Surrogate-model predictions

{"compound": "orthorhombic Si2N2O", "system": "vacant N site with the N-on-O substitution as its nearest neighbour", "method": "surrogate HSE06", "binding energy (positive if they attract) (N_O(+1) + v_N(+1) → N_O–v_N(+2)) [eV]": 1.11}
{"compound": "bulk hexagonal BN", "system": "Al substituting for B paired with a Li atom at an interstitial site", "method": "ML-estimated HSE06", "remark": "shallow levels aren't counted", "ε(+1/-1) − E_V [eV]": 3.75}
{"compound": "beta-Ga2O3", "space_group": "C2/m", "system": "first-neighbour pair formed by a single In atom replacing Ga and Sr at a site normally held by Ga", "method": "ML-HSE06", "remark": "shallow levels aren't counted", "transition level above valence band (0/-1) [eV]": 0.92}
{"compound": "HfO2", "space_group": "Pca21", "system": "Li_i-O_i pair", "method": "estimated HSE06", "binding energy (positive if they attract) (Li_i(+1) + O_i(+1) → Li_i–O_i(+2)) [eV]": -0.02}